P63/mmc Ti2AlC(0001) on C2/m HgCdO2(100); ML-r2SCAN+rVV10 (remark: this method failed a lab check); work per unit area to separate the interface into two free surfaces: 5.48 J/m2
rhombohedral YOF(0001) deposited on monoclinic Zn$_{3}$Mo$_{2}$O$_{9}$(001); ML-r2SCAN+rVV10 (remark: this method failed a lab check); work per unit area to separate the interface into two free surfaces: 0.74 J/m2